ML-r²SCAN+rVV10 predicts that the (001) surface of BaMnSc2S5 [Pmc21] has an E_vac − E_VBM of 5.38 eV. ML-r²SCAN predicts that amorphous HfSiO4 with a La3Ir overlayer (remark: a learned potential made the glass) has a work of separation with slabs frozen at the interface geometry of 2.45 J/m2. ML-r²SCAN+U+rVV10 gives monoclinic KY2O2F7 [C2/c] a B0 of 53 GPa. ML-HSE06 + spin-orbit coupling gives the junction between InAsP (P fraction 0.4375) and InGaP (In fraction 0.5) (substrate: In0.625Ga0.375P(001)) (remark: this method failed a lab check) a valence band offset ΔEv (positive if lower in In0.5Ga0.5P) of 0.49 eV. ML-r²SCAN+rVV10 with HSE06 band edges gives VS2/monolayer PdSe2 (remark: this method failed a lab check) an electron barrier height of 1.64 eV. an ML model of the study of adsorption in HSE06 (starting from r²SCAN's structures) gives the (011) facet of orthorhombic Hf5Re4In [Pmm2] an E_ads of OH (HSE06) of -2.09 eV. ML-r²SCAN predicts that triclinic Nb2Al7Mo17W3 [P1] has a shear modulus of 118 GPa. ML-r²SCAN gives orthorhombic Nb20V3AgSn2Pt6 [Fmm2] a shear modulus of 82 GPa. ML-r²SCAN with HSE06 band edges predicts that a Ca vacancy defect (Vac_{Ca}) in triclinic CaMg3Ti7In2N14 [P1] (in the growth that favours it most) (remark: further charges may be stable) has a defect formation energy at mid-gap of 2.50 eV. ML-r²SCAN+rVV10 predicts that amorphous Zr0.63Hf0.27Al0.1Ox (remark: a learned potential made the glass) has a dens. of 6.44 g/cm^3. ML-r²SCAN+rVV10 predicts that amorphous Sn0.55Nb0.33Zn0.12Ox (remark: a learned potential made the glass) has an E_form of -2.14 eV atom⁻¹. ML-HSE gives the (105) facet of tetragonal Ba4Zr3O10 [I4/mmm] (from the bulk band edges) an E_vac − E_VBM of 5.19 eV.